Estimates, from a fitted model

ML-estimated band gap [eV]:
Rb4MnCl6: 5.4
Hg<sub>3</sub>Bi<sub>4</sub>W<sub>5</sub>O<sub>24</sub>: 3.1
CdFe<sub>1.8</sub>Al<sub>0.2</sub>O<sub>4</sub> (space group Fd-3m): 2.0
MnC2H2N4: 4.2
CsLiW<sub>0.06</sub>Mo<sub>0.94</sub>O<sub>4</sub> (space group F-43m): 4.2
Ca2OsAuO6: 0.55
NaSbTe<sub>3</sub>: 0.76
ScAgS<sub>2</sub>: 2.1
BGe6NO10 (space group Pmmn): 4.2
Eu<sub>3</sub>Bi<sub>3.6</sub>Al<sub>0.4</sub>S<sub>9</sub>: 1.1
FeSi1.8Ge0.2: 0.67
Rb<sub>2</sub>ZnGe<sub>3</sub>S<sub>8</sub>: 3.2
SrSnS<sub>1.4</sub>O<sub>0.6</sub>: 2.1
Ba<sub>4</sub>Na<sub>8</sub>Sb<sub>21</sub>As<sub>19</sub>S<sub>68</sub>: 1.9
BaGa4Se6.65S0.35: 2.8
ZnS<sub>0.8</sub>O<sub>0.2</sub>: 3.1